A fitted model's guesses for materials that may not exist (not calculations)

Task: estimate the ML-r2SCAN+U result for Zn2CoSbO6 (Aem2).
Answer: vibrational free energy F_vib at T = 200 K 56.4 meV atom⁻¹